ML-GGA-PBEsol predicts that the intermetallic Y3Ag3Au8(100) surface (Immm, no. 71) has a surface energy of 1.12 J/m².

ML-r²SCAN+rVV10 with HSE06 band edges predicts that 1L-antimonene/NiSi2(111) (remark: this method failed a lab check) has an electron barrier of 0.89 eV.